Calculated results with some random noise added

Migration of the Si interstitial in germanium (Ge) (Fd3̄m) (diamond-cubic, net charge 0) was studied in approximate r2SCAN, where its barrier to long-range migration in three dimensions equals 1.03 eV. Migration of the Ni interstitial in silicon carbide (SiC) (F4̄3m) (3C, net charge 0) was studied in approximate r2SCAN, where its barrier to long-range migration in three dimensions equals 2.69 eV. Within approximate HSE06, migration of the Fe interstitial in titanium dioxide (TiO₂) (P4₂/mnm) (rutile, triply positive, unpaired electrons: 3) (remark: The test that the top is a first-order saddle didn't settle; If the spin changes on the way, to 5 unpaired electrons, the barrier in r2SCAN could be as low as 0.20 eV; In HSE06 the form with 5 unpaired electrons is 0.30 eV lower, and its own barrier is 0.24 eV) is found to have an Em along [0 0 1] of 0.59 eV. Mo migration by the interstitial mechanism in LiTaO3 (R3c) (rhombohedral, charge +2, unpaired electrons: 2) was studied in approximate HSE06, where its barrier to long-range migration in three dimensions equals 2.47 eV. Within approximate r2SCAN, vacancy-assisted diffusion of substitutional F on O sites in magnesium oxide (MgO) (Fm3̄m) (rock-salt, singly positive) (remark: At the highest saddle the closed shell isn't the lowest electronic state) is found to have a barrier to long-range migration in three dimensions of 4.21 eV. Within approximate HSE06, migration of the H interstitial in silicon nitride (Si₃N₄) (P6₃/m) (β-phase, singly negative) is found to have an Em along [0 0 1] of 0.86 eV. Vacancy-assisted diffusion of substitutional S on O sites in hafnium oxide (HfO₂) (Pca2₁) (polar orthorhombic, net charge 0) was studied in approximate HSE06 (remark: At the highest saddle the closed shell isn't the lowest electronic state), where its Em along [1 0 0] equals 2.9 eV. Vacancy-assisted diffusion of substitutional Mo on Co sites in cobalt disilicide (CoSi₂) (Fm3̄m) (fluorite-type) was studied in approximate r2SCAN, where its barrier to long-range migration in three dimensions equals 3.21 eV. Within approximate HSE06, vacancy-assisted diffusion of substitutional Zr on B sites in boron nitride (BN) (F4̄3m) (zinc-blende, doubly negative) is found to have a barrier to long-range migration in three dimensions of 5.26 eV. Within approximate HSE06, Au migration by the interstitial mechanism in LaAlO3 (R-3c) (rhombohedral, charge +3) is found to have a barrier to long-range migration in three dimensions of 3.38 eV. Within approximate r2SCAN, migration of the Hf interstitial in strontium titanate (SrTiO₃) (I4/mcm) (tetragonal, net charge +4) is found to have a barrier to long-range migration in three dimensions of 3.17 eV.